Li3AlF6 (P21/m, no. 11); ML-DFT-r2SCAN; r2SCAN band gap before spin-orbit correction: 8.42 eV